Compound & Space group & Theory & Predicted band gap [eV] \\
\hline
SrSiMoO$_6$ & P312 & an ML model of an optimally tuned hybrid with spin-orbit coupling & 4.08 \\
diarsenic pentoxide (As$_2$O$_5$) & Pnn2 & ML-DFT-HSE06 & 3.53 \\